Surrogate-model predictions

ZnSb (010) [Pbca] grown on ZrO<sub>2</sub> (111) [P2<sub>1</sub>/c] was studied in ML-predicted r²SCAN+rVV10, where its work of separation equals 0.57 J m⁻².

Within ML-predicted r²SCAN+rVV10, Pnma Ni2Ge(100) on I4/mmm Mn2Au(001) is found to have a work of separation of 3.21 J m⁻².

Within ML-predicted r²SCAN+rVV10, P63/mmc Hf(0001) on Pnma Ru2Si(001) is found to have a work of separation of 5.01 J m⁻².

PrB<sub>6</sub> (111) [Pm-3m] grown on Cu<sub>2</sub>O (111) [Pn-3m] was studied in ML-predicted r²SCAN+rVV10 (remark: this method failed a lab check: work of separation), where its work of separation equals 1.97 J m⁻².

Within ML-predicted r²SCAN+rVV10, BaAgP (11-20) [P6<sub>3</sub>/mmc] grown on InSb (111)A [F-43m] is found to have a work of separation of 1.01 J m⁻².

Within ML-predicted r²SCAN+rVV10, the Mo (110)–ruthenium diboride-type RuB<sub>2</sub> (210) interface (remark: this method has passed no lab check, and failed one on pairs that react) is found to have a work of separation of 4.55 J m⁻².

Within ML-predicted r²SCAN+rVV10, Y<sub>3</sub>Ge<sub>4</sub> (001) [Cmcm] grown on V<sub>3</sub>B<sub>2</sub> (100) [P4/mbm] is found to have a work of separation of 3.24 J m⁻².

Within ML-predicted r²SCAN+rVV10, Pmn21 AgCu2PS4(010) on P-3m1 MgI2(01-11) is found to have a work of separation of 0.34 J m⁻².

Within ML-predicted r²SCAN+rVV10, PdCoO<sub>2</sub> (0001) [R-3m] grown on Pt<sub>3</sub>Ge<sub>2</sub> (001) [Pnma] is found to have a work of separation of 3.44 J m⁻².

Within ML-predicted r²SCAN+rVV10, AuSn<sub>4</sub> (001) [Ccce] grown on GaSb (110) [F-43m] (remark: this method failed a lab check: work of separation) is found to have a work of separation of 0.72 J m⁻².

Within ML-predicted r²SCAN+rVV10, I4/mmm Ba4Sb2O(001) on Pna21 ZnSiN2(010) is found to have a work of separation of 1.3 J m⁻².

Ag (111) [Fm-3m] grown on Mo<sub>3</sub>Ge (110) [Pm-3n] was studied in ML-predicted r²SCAN+rVV10, where its work of separation equals 2.89 J m⁻².